Estimates for ideal, clean interfaces

[ML-estimated r²SCAN+rVV10] Nb3Si(100)/Ba3GeO(010) junction (remark: this method failed a lab check: work of separation): work of separation W_sep = 1.54 J/m^2
[ML-estimated r²SCAN+rVV10] I-43d Bi4Si3O12(110) on Pm-3m Sr3BiN(110): work of separation W_sep = 1.64 J/m^2
[ML-estimated r²SCAN+rVV10] MoB(001)/IrGe4(10-10) junction: work of separation W_sep = 2.62 J/m^2
[ML-estimated r²SCAN+rVV10] Nb4N5(001)/YB4(001) junction: work of separation W_sep = 3.4 J/m^2
[ML-estimated r²SCAN+rVV10] Hf3AlN(001)/ScS(100) junction: work of separation W_sep = 1.47 J/m^2
[ML-estimated r²SCAN+rVV10] Pr2O2S(01-11)/LaCuO2(01-12) junction: work of separation W_sep = 1.04 J/m^2
[ML-estimated r²SCAN+rVV10] Rh2P(111)/hexagonal CdSe(11-20) junction (remark: this method failed a lab check: work of separation): work of separation W_sep = 1.06 J/m^2
[ML-estimated r²SCAN+rVV10] Pt(111)/MnF2(100) junction (remark: this method failed a lab check: work of separation): work of separation W_sep = 0.59 J/m^2
[ML-estimated r²SCAN+rVV10] Fd-3m ScNi2(110) on Pm-3m RbGeI3(110) (remark: this method failed a lab check: work of separation): work of separation W_sep = 1.79 J/m^2
[ML-estimated r²SCAN+rVV10] TiSi2(111) (Fddd)/Ti2N(210) junction: work of separation W_sep = 3.41 J/m^2
[ML-estimated r²SCAN+rVV10] CuSe2(101)/Ir3Ge7(100) junction: work of separation W_sep = 1.1 J/m^2
[ML-estimated r²SCAN+rVV10] Cu(111)/Pt5Se4(001) junction: work of separation W_sep = 1.93 J/m^2